Learned estimates of DFT results for possibly hypothetical materials.

According to ML-r2SCAN meta-GGA, RuAl on AlAs(001) has an interface energy of 1.16 J/m².